Surrogate-model predictions

## PtSi(011) deposited on LaZn$_5$(10-10)
ML-estimated r2SCAN+rVV10 results
ideal work of separation: 2.85 J/m²

## Tm(10-10) deposited on Ti$_2$GaN(0001)
ML-estimated r2SCAN+rVV10 results
ideal work of separation: 3.22 J/m²

## YGa$_2$(0001) deposited on SrMg$_2$Sb$_2$(0001)
ML-estimated r2SCAN+rVV10 results
remark: this method failed a lab check: work of separation
ideal work of separation: 1.36 J/m²

## Fm-3m YSe(100) on P4mm PbTiO3(100)
ML-estimated r2SCAN+rVV10 results
remark: this method failed a lab check: work of separation
ideal work of separation: 2.53 J/m²

## Pnnm Zr2Se(010) on P21/c LaVO4(010)
ML-estimated r2SCAN+rVV10 results
remark: this method failed a lab check: work of separation
ideal work of separation: 1.48 J/m²

## YCu$_5$(11-21) deposited on SrCaSi(001)
ML-estimated r2SCAN+rVV10 results
remark: this method failed a lab check: work of separation
ideal work of separation: 1.74 J/m²

## Ni(111) deposited on La$_2$BiO$_2$(103)
ML-estimated r2SCAN+rVV10 results
ideal work of separation: 1.79 J/m²

## Ag$_3$Sn(100) deposited on BaAl$_2$O$_4$(0001)
ML-estimated r2SCAN+rVV10 results
remark: this method failed a lab check: work of separation
ideal work of separation: 0.83 J/m²

## HfB$_{12}$(100) deposited on YZn(100)
ML-estimated r2SCAN+rVV10 results
ideal work of separation: 4.15 J/m²

## Na$_2$Se(111) deposited on RuAl$_2$(101)
ML-estimated r2SCAN+rVV10 results
ideal work of separation: 0.54 J/m²

## SrSn(010) deposited on Cu$_3$TaSe$_4$(110)
ML-estimated r2SCAN+rVV10 results
remark: this method failed a lab check: work of separation
ideal work of separation: 1.02 J/m²

## Ta$_4$AlC$_3$(0001) deposited on Au(111)
ML-estimated r2SCAN+rVV10 results
ideal work of separation: 3.92 J/m²

## V$_2$B$_3$(010) deposited on TiIr$_3$(100)
ML-estimated r2SCAN+rVV10 results
ideal work of separation: 5.62 J/m²

## Cmcm NbB(010) on Pnma Cr3C(010)
ML-estimated r2SCAN+rVV10 results
ideal work of separation: 5.73 J/m²

## P63/mmc Zn(0001) on Fm-3m CsH(100)
ML-estimated r2SCAN+rVV10 results
remark: this method failed a lab check: work of separation
ideal work of separation: 0.64 J/m²

## La(001) coating on RhSi(110) (FeSi type)
ML-estimated r2SCAN+rVV10 results
remark: this method has passed no lab check, and failed one on pairs that react
ideal work of separation: 2.95 J/m²